Machine-learned estimates follow: all values approximate what the named method would give, and none is a calculation or measurement. Some random noise has been added.

As for gallium at a site normally held by Mo with an added molybdenum atom on top of the layer as its nearest neighbour in ML MoS₂, the neutral-pair binding energy (positive when the pair is more stable than its separate neutral parts) with surrogate HSE06 comes out at 3.2 eV.
The entry for one iron atom in place of a host Mo atom and an adsorbed fluorine atom in adjacent positions in the ML MoSe₂ lattice records the surrogate HSE06 binding energy (energy released when two neutral defects form a neutral pair) as 1.7 eV.
We report the surrogate HSE06 binding energy (positive if they attract) (between neutral defects) for the Cr_Ce–Mo_i center in ceria (CeO2) (Fm-3m, no. 225) as about 3.7 eV.
Method: surrogate HSE06; property: association energy (isolated defects minus complex) for neutral defects; structure: interstitial Cr next to interstitial vanadium in HfO2 (Pca21); value: 1.7 eV.
We consider a H_{O}-Co_{i} pair in HfSiO4 (hafnium silicate) (I41/amd, No. 141), for which the surrogate HSE06 E_b (neutral defects, positive if bound) is about 3.89 eV.
Using surrogate HSE06, we find that the E<sub>bind</sub> for neutral pair from neutral constituents (positive means attraction) for the N<sub>i</sub>–Pt<sub>i</sub> complex in fluorite CeO<sub>2</sub> is about 3.2 eV.
In surrogate HSE06, the pair binding energy for neutral defects (positive = bound) associated with the Fe-Te pair (Feᵢ–Te_C) in 3C-carborundum is -0.2 eV.
Applied to a complex of a silicon substitutional on selenium and a tantalum substitutional on zinc in zincblende ZnSe (F-43m), surrogate HSE06 gives the pairing energy (positive if bound) for neutral pair from neutral constituents as about 3.61 eV.
Estimated pairing energy (energy cost of separating the pair) for neutral pair from neutral constituents for Zr-site Pd adjacent to an interstitial B atom (Pd_{Zr}–B_{i}) in monoclinic HZO (Pc, No. 7, an ordered alloy) (surrogate HSE06): about 6.4 eV.
For Sr on the Si site complexed with Te on the C site in 4H-SiC, the E_bind (neutral pair from neutral constituents, energy released on pairing) at the surrogate HSE06 level of theory is 2.9 eV.
Entry for H on O's site next to interstitial Nb in hexagonal La2O3 (P-3m1): surrogate HSE06 E_b (neutral defects, energy released on pairing) = about 1.9 eV.
Within the surrogate HSE06 approximation, the E$_{bind}$ for neutral defects (isolated defects minus complex) for the Ti vacancy next to F at the O position in rutile TiO$_2$ (P4$_2$/mnm, tetragonal) takes the value 3.7 eV.
For the Zn interstitial paired with the N interstitial in alpha-Al2O3, the binding energy of the complex (positive means attraction) for neutral defects expected from surrogate HSE06 is about 4.94 eV.
The pair binding energy (neutral pair from neutral constituents, energy cost of separating the pair) that surrogate HSE06 assigns to a Mo atom occupying a N lattice site adjacent to a Ru interstitial defect in sinoite (disilicon dinitride oxide) is about 4.7 eV.
System: the Ca-Pt pair (Ca_Ga–Pt_Ga) in monoclinic Ga2O3; functional: surrogate HSE06; complex binding energy for neutral pair from neutral constituents (energy released on pairing): 1.0 eV.
What does surrogate HSE06 give for the E_bind (positive means attraction) for neutral defects of an aluminum interstitial defect paired with a nitrogen interstitial defect in B1 MgO? 7.59 eV.
